CaNi4Si2 displays an ML-estimated Debye characteristic temperature of 390 kelvin.

At room temperature, Ag1 S2 Sc1 has an ML-estimated Debye temperature of 256 K.

Ba1 Ge1 Rb2 Se4 datasheet
ML-estimated Debye temperature θ_D (typ.): 201 kelvin

The ML-estimated Debye temperature of Ir1.08Ge0.05Si0.95 (P213, No. 198) is close to 330 K.